1. Sr3Al2Sb4 (P-1, No. 2): ML-r²SCAN+rVV10 predicted energy band gap 0.82 eV
2. amorphous Si39Ge26S35: ML-r²SCAN+rVV10 (remark: a learned potential made the glass) Young's modulus E 57 GPa